Machine-learning estimates, not calculations

Within estimated r2SCAN+rVV10, P-3m1 Nd2O2S(0001) on P2/c YTaO4(010) is found to have an interfacial work of separation of 1.2 J/m².
F-43m InP(100) on Fm-3m SnF3(110) was studied in estimated r2SCAN+rVV10, where its interfacial work of separation equals 0.7 J/m².
Within estimated r2SCAN+rVV10, an I4/mmm Pt2Si(100)/Im-3m Nb(100) stack is found to have an interfacial work of separation of 4.2 J/m².
a P63/mmc NiSb(10-11)/Pnma CaSc2O4(100) stack was studied in estimated r2SCAN+rVV10 (remark: this method failed a lab check: work of separation), where its interfacial work of separation equals 1.1 J/m².
Within estimated r2SCAN+rVV10, P63/mmc TaS2(0001) on Pbcn CaNb2O6(100) (remark: this method failed a lab check: work of separation) is found to have an interfacial work of separation of 0.6 J/m².
Within estimated r2SCAN+rVV10, a P-3m1 Ge2Sb2Te5(0001)/P-3m1 SrMg2N2(0001) stack is found to have an interfacial work of separation of 0.5 J/m².
Within estimated r2SCAN+rVV10, a Fm-3m KH(100)/Pnnm CaCl2(010) stack is found to have an interfacial work of separation of 0.3 J/m².
Within estimated r2SCAN+rVV10, a R-3c GaF3(01-12)/R-3 CaMgC2O6(10-14) stack is found to have an interfacial work of separation of 0.7 J/m².
P63/mmc Zn(0001) on Im-3m K(111) was studied in estimated r2SCAN+rVV10, where its interfacial work of separation equals 0.7 J/m².
Fm-3m BaO(100) on Fd-3m MgAl2O4(100) was studied in estimated r2SCAN+rVV10, where its interfacial work of separation equals 1.9 J/m².
a Pnma NiSi(011)/I4/mmm Mn2Au(001) stack was studied in estimated r2SCAN+rVV10, where its interfacial work of separation equals 3.3 J/m².
Within estimated r2SCAN+rVV10, a Fd-3m SrPd2(100)/Fm-3m Rh2P(100) stack is found to have an interfacial work of separation of 2.9 J/m².